Estimates, from a fitted model

# ML-estimated electronic permittivity; ML-estimated thermal conductivity k [W/(m K)]; ML-estimated fundamental gap [electronvolts]
AlGa2N3 4.7 32.7 4.11
MgBi0.2Sb1.8Se4 [R-3m] 13 0.82 0.87
Cd3CuCl8 3.4 1.24 3.26
Ga0.48Al0.16In0.13Au0.23N 6.7 7.8 1.88
SnP2Se6 9 1.39 1.64
Ni(BrO3)2 3.5 2.98 3.88
Hf0.7Y0.3O1.9 4.2 2.99 5.21
Zr0.61Nd0.39O1.9 4.4 2.50 4.77